Surrogate-model predictions

α-Al2O3, Cu substituting for Al next to Cu at a site normally held by Al
functional: ML-predicted HSE06
binding energy (positive if they attract) (Fermi level at the conduction band's bottom): -1.37 eV

ZrSiO4 (space group I41/amd), Cl_i interstitial paired with a Mn interstitial
functional: estimated HSE06
defect-pair binding energy for Cl_i(+1) + Mn_i(+4) → Cl_i–Mn_i(+5): -1.24 eV

rhombohedral LaAlO3, N_O-W_La pair
functional: ML-estimated HSE06
binding energy of the complex formed via N_O(-1) + W_La(+3) → N_O–W_La(+2): 1.54 eV

monoclinic HfO2, Be_Hf-Mn_Hf pair
functional: ML-HSE06
binding energy for all-neutral constituents: 0.98 eV

wurtzite AlN (space group P63mc), Y atom occupying an Al site paired with a Co_i interstitial
functional: ML-predicted HSE06
binding energy with the Fermi level at the valence band's top: 0.18 eV

diamond cubic Si, complex of a single Li interstitial and Se at a site normally held by Si at nearest-neighbour separation
functional: surrogate HSE06
binding energy in the neutral charge state: 0.54 eV

HfZrO4 (space group Pc), Al on Hf's site next to Lu on Zr's site, an ordered alloy
functional: estimated HSE06
binding energy of the neutral pair: 1.21 eV

zinc-blende SiGe (space group F-43m), Cr interstitial paired with a H_i interstitial, an ordered alloy
functional: surrogate HSE06
binding energy for E_F pinned at mid-gap: 1.11 eV

β-Si3N4, single H interstitial next to Cd substituting for Si
functional: estimated HSE06
energy lowering upon pairing, Cd_Si(-2) + H_i(+1) → Cd_Si–H_i(-1): 2.09 eV

hexagonal La2O3 (space group P-3m1), W atom occupying a La site beside substitutional Ag on the La sublattice
functional: estimated HSE06
binding energy with pair and constituents neutral: 5.63 eV

β-Ga2O3 (space group C2/m), Hf on Ga's site next to interstitial F
functional: estimated HSE06
binding energy (Fermi level at the host's own trapped hole's level): 0.09 eV

4H-SiC, substitutional Fe on the Si site and interstitial O side by side
functional: ML-predicted HSE06
binding energy when E_F lies at mid-gap: 0.7 eV